Estimates, from a fitted model

For each compound: ML-estimated band gap [eV]; ML-estimated modulus of compression [GPa]; ML-estimated Debye temperature Θ_D [K]
Ca0.9Cd0.1O = 5.71 120 584
Al3K3Ge7Se20 = 2.40 24 196
Fe2CF2 = 2.14 79 377
Sr0.08Ba0.92O (No. 225) = 4.21 75 287
Sr9Sb8Te21 = 0.71 35 181
AlCd2CuSe4 = 1.79 60 218
In4La2CaSe10 = 1.53 51 215
C3.92N0.08H2BS3 = 2.27 11 238
Ag0.9Na0.1VCl6 = 1.49 15 175
BeCu2GeTe4 = 0.86 57 253
Bi2Mg2La = 0.22 41 217
Cu2MnSiSe3.76S0.24 = 2.21 72 242
ZnCu2SnTe2.3O1.7 = 0.76 60 213
Sn3AgGaSe8 = 1.42 33 180
Fe5In6Te2Se12 = 1.12 39 192
Bi1.74Sb0.26CaO4Br = 2.52 61 267